Estimates for ideal, clean interfaces

an InGaP2(112) [zincblende (110)]/ZnSnP2(110) stack was studied in estimated r2SCAN+rVV10, where its ideal work of separation (W_sep) equals 1.86 J/m^2.

a LaAsTe(101)/Rb2PtS2(011) stack was studied in estimated r2SCAN+rVV10, where its ideal work of separation (W_sep) equals 0.37 J/m^2.

Within estimated r2SCAN+rVV10, a film of Ir(001) on Mo-terminated Mo3Si(110) (remark: this method has passed no lab check, and failed one on pairs that react) is found to have a separation work of 5.93 J/m^2.

Within estimated r2SCAN+rVV10, a BaAg2(011)/Pt2B(0001) stack is found to have an ideal work of separation (W_sep) of 2.38 J/m^2.

a LaRu2(111)/trigonal SiO2(10-10) stack was studied in estimated r2SCAN+rVV10 (remark: this method failed a lab check: work of separation), where its ideal work of separation (W_sep) equals 3.15 J/m^2.

an Y3Ge5(011)/TiRe(100) stack was studied in estimated r2SCAN+rVV10, where its ideal work of separation (W_sep) equals 4.29 J/m^2.

Within estimated r2SCAN+rVV10, a film of Tl(0001) on diamond-structured C(110) (remark: this method failed its lab check) is found to have a separation work of 1.58 J/m^2.

a LaS(100)/Ti8C5(01-12) stack was studied in estimated r2SCAN+rVV10, where its ideal work of separation (W_sep) equals 1.57 J/m^2.

I41md NbAs(101) on C2/m TiO(201) was studied in estimated r2SCAN+rVV10, where its ideal work of separation (W_sep) equals 2.36 J/m^2.

Within estimated r2SCAN+rVV10, an YGa2(0001)/MoN(11-20) stack is found to have an ideal work of separation (W_sep) of 3.14 J/m^2.

a Sr2NBr(0001)/Pr2O2Te(101) stack was studied in estimated r2SCAN+rVV10, where its ideal work of separation (W_sep) equals 0.29 J/m^2.

Within estimated r2SCAN+rVV10, a ZrRh3(111)/Cu2SnTe3(121) stack is found to have an ideal work of separation (W_sep) of 2.67 J/m^2.

an AlB2-type YSi2(10-10)/Mo(100) stack was studied in estimated r2SCAN+rVV10, where its ideal work of separation (W_sep) equals 4.53 J/m^2.

Fd-3m La2Zr2O7(110) on P6222 CrSi2(10-10) was studied in estimated r2SCAN+rVV10, where its ideal work of separation (W_sep) equals 1.44 J/m^2.

Within estimated r2SCAN+rVV10, a film of RuAl(110) on N-terminated Ti3AlN(001) (remark: this method has passed no lab check, and failed one on pairs that react) is found to have a separation work of 3.78 J/m^2.

Within estimated r2SCAN+rVV10, a VIr3(110)/SrHg(110) stack is found to have an ideal work of separation (W_sep) of 3.15 J/m^2.

a film of Pb(001) on Ta2C(01−12) was studied in estimated r2SCAN+rVV10 (remark: this method has passed no lab check, and failed one on pairs that react), where its separation work equals 2.2 J/m^2.

Within estimated r2SCAN+rVV10, a V3Si(110)/Nb5B6(010) stack is found to have an ideal work of separation (W_sep) of 5.02 J/m^2.

Within estimated r2SCAN+rVV10, a ScSe(100)/Ca2Ta2O7(100) stack (remark: this method failed a lab check: work of separation) is found to have an ideal work of separation (W_sep) of 0.73 J/m^2.

Within estimated r2SCAN+rVV10, a BaS(100)/RbF(100) stack is found to have an ideal work of separation (W_sep) of 0.32 J/m^2.

a Ni3P(110)/PdCoO2(01-12) stack was studied in estimated r2SCAN+rVV10, where its ideal work of separation (W_sep) equals 2 J/m^2.

a PtSb(10-10)/PrHg(100) stack was studied in estimated r2SCAN+rVV10, where its ideal work of separation (W_sep) equals 2.33 J/m^2.

Fm-3m Pb(111) on R-3m KDyS2(10-11) was studied in estimated r2SCAN+rVV10 (remark: this method failed a lab check: work of separation), where its ideal work of separation (W_sep) equals 0.45 J/m^2.

Within estimated r2SCAN+rVV10, I4/mmm MoSi2(101) on P63/mmc Ti3Al(10-10) is found to have an ideal work of separation (W_sep) of 4.11 J/m^2.

a ZrPtGe(001)/BaTiSi3O9(0001) stack was studied in estimated r2SCAN+rVV10 (remark: this method failed a lab check: work of separation), where its ideal work of separation (W_sep) equals 2.16 J/m^2.

a film of Na(110) on LiGaO2(100) was studied in estimated r2SCAN+rVV10 (remark: this method failed a lab check: a work of adhesion's change between two substrates), where its separation work equals 1.47 J/m^2.

Within estimated r2SCAN+rVV10, a Pb2OClF(010)/ScF3(100) stack is found to have an ideal work of separation (W_sep) of 1 J/m^2.

a WSi2(101)/Rb2O(111) stack was studied in estimated r2SCAN+rVV10 (remark: this method failed a lab check: work of separation), where its ideal work of separation (W_sep) equals 0.77 J/m^2.

a Te2SO7(010)/Ge(100) stack was studied in estimated r2SCAN+rVV10, where its ideal work of separation (W_sep) equals 0.45 J/m^2.

Within estimated r2SCAN+rVV10, P213 CoSi(110) on Immm Ti3B4(001) is found to have an ideal work of separation (W_sep) of 3.6 J/m^2.

a Mg(10-10)/W2C(101) stack was studied in estimated r2SCAN+rVV10, where its ideal work of separation (W_sep) equals 2.94 J/m^2.

Within estimated r2SCAN+rVV10, a NbTe4(100)/NiGe(011) stack is found to have an ideal work of separation (W_sep) of 0.71 J/m^2.